Estimated by a model fitted to DFT

crystal; space group; case; theory; result
diamond cubic Si; Fd-3m; scandium-chlorine pair (Sc_Si–Cl_i); surrogate HSE06; pair binding energy for Fermi energy at mid-gap (> 0 is attractive) 1.12 eV
m-HfO2; -; vacancy-copper pair (V_Hf–Cu_i); ML-estimated HSE06; pair binding energy for V_Hf (q = -1) + Cu_i (q = +2) ⇌ (V_Hf-Cu_i) (q = +1) (> 0 is attractive) 2.9 eV
romarchite (SnO); -; lithium-phosphorus pair (Li_Sn–P_Sn); ML-estimated HSE06; pair binding energy for Li_Sn (q = -1) + P_Sn (q = +1) ⇌ (Li_Sn-P_Sn) (q = 0) (> 0 is attractive) 0.49 eV
α-quartz SiO2; P3221; silver-lutetium pair (Ag_Si–Lu_Si); estimated HSE06; pair binding energy for Ag_Si (q = -1) + Lu_Si (q = 0) ⇌ (Ag_Si-Lu_Si) (q = -1) (> 0 is attractive) 1.71 eV
m-ZrO2; -; sulfur-hydrogen pair (S_O–H_i); estimated HSE06; pair binding energy for S_O (q = 0) + H_i (q = +1) ⇌ (S_O-H_i) (q = +1) (> 0 is attractive) 0.31 eV
diamond-cubic Ge; Fd-3m; As on Ge's site next to Be on Ge's site; estimated HSE06; pair binding energy for As_Ge (q = +1) + Be_Ge (q = -2) ⇌ (As_Ge-Be_Ge) (q = -1) (> 0 is attractive) 0.74 eV
wurtzite AlN; P63mc; magnesium-nitrogen pair (Mg_Al–N_i); estimated HSE06; pair binding energy for Mg_Al (q = -1) + N_i (q = -3) ⇌ (Mg_Al-N_i) (q = -4) (> 0 is attractive) -1.18 eV
HfZrO4; Pc; boron-tantalum pair (B_Hf–Ta_Hf), long-range-ordered alloy; ML-estimated HSE06; pair binding energy for B_Hf (q = -1) + Ta_Hf (q = -1) ⇌ (B_Hf-Ta_Hf) (q = -2) (> 0 is attractive) 0.33 eV